Machine-learning estimates, not calculations

At the surrogate r2SCAN+rVV10 level, Pmmm KAuO2(001) on Cmcm CaSO4(001) shows a work of interfacial separation of 0.33 J m-2.
At the surrogate r2SCAN+rVV10 level, the WSi2 (001)/PtGe2 (010) interface shows a work of interfacial separation of 2.35 J m-2.
According to surrogate r2SCAN+rVV10, the AlAs (100)/SrMg2Sb2 (0001) interface has a work of interfacial separation of 1.11 J m-2.
According to surrogate r2SCAN+rVV10, the fcc Co (111)/ZrSiSe (001) interface has a work of interfacial separation of 1.44 J m-2.